Estimates for ideal, clean interfaces

compound  method  remark  result
orthorhombic HfSi2(010)/hexagonal La(0001)  surrogate r²SCAN+rVV10  -  work of interfacial separation 2.9 J/m²
orthorhombic IrGe(001)/monoclinic Cu6Sn5(001)  surrogate r²SCAN+rVV10  -  work of interfacial separation 2.6 J/m²
hexagonal YB2(11-20)/tetragonal Cu2WS4(001)  surrogate r²SCAN+rVV10  this method failed a lab check: work of separation  work of interfacial separation 1.6 J/m²
Sr(111) on C49-structured TiSi2(001)  surrogate r²SCAN+rVV10  this method has passed no lab check, and failed one on pairs that react  work of separation (WoS) 1.5 J/m²
tetragonal TiAl(001)/hexagonal Si3N4(11-20)  surrogate r²SCAN+rVV10  this method failed a lab check: work of separation  work of interfacial separation 4 J/m²
orthorhombic Mo2C(101)/cubic LaSe(100)  surrogate r²SCAN+rVV10  -  work of interfacial separation 2.1 J/m²
cubic ScPd3(100)/tetragonal Cu2CdSiTe4(001)  surrogate r²SCAN+rVV10  this method failed a lab check: work of separation  work of interfacial separation 1.6 J/m²
cubic PdSb2(111)/hexagonal MoS2(0001)  surrogate r²SCAN+rVV10  this method failed a lab check: work of separation  work of interfacial separation 0.8 J/m²
Ni(111) on YB6(111) (calcium hexaboride structure)  surrogate r²SCAN+rVV10  this method has passed no lab check, and failed one on pairs that react  work of separation (WoS) 3.1 J/m²
monoclinic MoO2(010)/monoclinic Bi2O3(010)  surrogate r²SCAN+rVV10  this method failed a lab check: work of separation  work of interfacial separation 0.5 J/m²
Fm-3m PtIn2(110) on I4/mmm Mn2Au(103)  surrogate r²SCAN+rVV10  -  work of interfacial separation 2.3 J/m²
R-3 ZnSnF6(01-12) on R-3 MgPdF6(01-12)  surrogate r²SCAN+rVV10  -  work of interfacial separation 1.1 J/m²
monoclinic Ta2Te3(20-1)/orthorhombic Pd3Te2(110)  surrogate r²SCAN+rVV10  -  work of interfacial separation 0.6 J/m²
hexagonal Zr(0001)/cubic LaCd(111)  surrogate r²SCAN+rVV10  -  work of interfacial separation 2.3 J/m²
orthorhombic CoB(001)/cubic NaBr(100)  surrogate r²SCAN+rVV10  this method failed a lab check: work of separation  work of interfacial separation 0.5 J/m²
Imm2 Cu2SnTe3(101) on Fm-3m Ni(100)  surrogate r²SCAN+rVV10  -  work of interfacial separation 2.4 J/m²